Estimated by a model fitted to DFT

Within estimated r²SCAN+rVV10, Sc5Ge3(0001) [P63/mcm] grown on AgBr(100) [Fm-3m] (remark: this method failed a lab check: work of separation) is found to have an ideal work of separation (W_sep) of 2.03 J/m^2.
PdTe2(0001) [P-3m1] grown on Be(0001) [P63/mmc] was studied in estimated r²SCAN+rVV10, where its ideal work of separation (W_sep) equals 0.86 J/m^2.
Within estimated r²SCAN+rVV10, HoRh(110) [Pm-3m] grown on CdO(100) [Fm-3m] (remark: this method failed a lab check: work of separation) is found to have an ideal work of separation (W_sep) of 2.33 J/m^2.
HfN(100) [Fm-3m] grown on IrGe4(10-11) [P3121] was studied in estimated r²SCAN+rVV10, where its ideal work of separation (W_sep) equals 2.36 J/m^2.
Within estimated r²SCAN+rVV10, I4/mmm Pa(110) on Fm-3m Au(111) is found to have an ideal work of separation (W_sep) of 3.43 J/m^2.
the RuAl(110)/ZnO(11−20) interface was studied in estimated r²SCAN+rVV10 (remark: this method failed a lab check: a work of adhesion's change between two substrates), where its separation work equals 1.79 J/m^2.
Within estimated r²SCAN+rVV10, P-3m1 PdTe2(0001) on P-3m1 Li2CeN2(0001) (remark: this method failed a lab check: work of separation) is found to have an ideal work of separation (W_sep) of 0.7 J/m^2.
ZrSi(001) [Cmcm] grown on Al(100) [Fm-3m] was studied in estimated r²SCAN+rVV10, where its ideal work of separation (W_sep) equals 2.32 J/m^2.
Within estimated r²SCAN+rVV10, Fm-3m Pb(110) on P-3m1 SrMg2N2(0001) (remark: this method failed a lab check: work of separation) is found to have an ideal work of separation (W_sep) of 0.7 J/m^2.
Al(111) [Fm-3m] grown on YbPd(111) [Pm-3m] was studied in estimated r²SCAN+rVV10, where its ideal work of separation (W_sep) equals 3.06 J/m^2.
TbHg(100) [Pm-3m] grown on CaZnF4(101) [I41/a] was studied in estimated r²SCAN+rVV10 (remark: this method failed a lab check: work of separation), where its ideal work of separation (W_sep) equals 2.36 J/m^2.
Pm-3m YZn(100) on Pm-3m SmRh(100) was studied in estimated r²SCAN+rVV10, where its ideal work of separation (W_sep) equals 4.35 J/m^2.